Ta2Hf4KN9 (space group Pbcm)
functional: ML-r2SCAN
remark: without LO-TO splitting
highest-frequency Γ mode without LO–TO splitting: 861 1/cm

C12H9BrN4O (space group P-1)
functional: ML-r2SCAN and r2SCAN+rVV10
static k value: 4.1

Ga2K2Sb2O7 (space group P-3m1)
functional: ML-r2SCAN
hole effective mass mh*: 5 mₑ

Ge0.9375Sn0.0625/GaAs0.75P0.25 on Al0.375Ga0.625As(110)
functional: ML-HSE06 with spin–orbit coupling
remark: this method failed a lab check
valence band offset of Ge0.9375Sn0.0625 with respect to GaAs0.75P0.25: 0.8 eV

melt-quenched amorphous Si0.5Ca0.39B0.11O1.55
functional: ML-r2SCAN+rVV10
remark: a learned potential made the glass
formation energy per atom: -3.1 eV per atom

amorphous Si64Ge29Fe7 oxide
functional: ML-r2SCAN with HSE06's shift
remark: a learned potential made the glass; this method failed a lab check
estimated E_Tauc: 5.6 eV

amorphous P36Si34Co30 oxide
functional: ML-r2SCAN+rVV10
remark: a learned potential made the glass
mass density: 2.9 g/cm^3

VRh3 on AlN(0001)
functional: ML-r2SCAN
interfacial energy: 2.2 J m⁻²

Na2PdRh2Se6 (space group C2/m)
functional: ML-r2SCAN
remark: without LO-TO splitting
highest-frequency Γ mode without LO–TO splitting: 250 1/cm

AmK4F10 (001) surface (space group C2/m), from the bulk band edges
functional: ML-r2SCAN
ionization potential (IP): 7.1 eV

amorphous HfO2 covered by Cd3Os, with 4.5 O/nm² at the interface
functional: ML-r2SCAN
remark: a learned potential made the glass; this method failed a lab check
WF_eff: 4.7 eV

RhNiSr2O6 (space group Fm-3m)
functional: ML-r2SCAN+U
hole effective mass mh*: 2.5 mₑ

AgC5NH5Br3 (space group P-1)
functional: ML-HSE06
estimated band gap Eg: 2.7 eV

Sn3Co9HfTeO22 (space group P6_3mc)
functional: ML-HSE06
estimated band gap Eg: 2.3 eV

CsCuBr2 (space group C2/c), (11-1) surface
functional: ML-r2SCAN+rVV10
surface energy per unit area: 0.2 J m⁻²

GaIn4N5 (space group Cmc2_1)
functional: ML-r2SCAN
bulk modulus B0: 149 GPa